- SmRhMoO6 in P21/c: ML-DFT-r2SCAN volume 12 Å³ per atom